Compound & Space group & Method & Electron band mass [mₑ] \\
\hline
cesium bismuth cadmium telluride CsBiCdTe$_{3}$ & #63 & ML-r²SCAN+rVV10 & 0.214 \\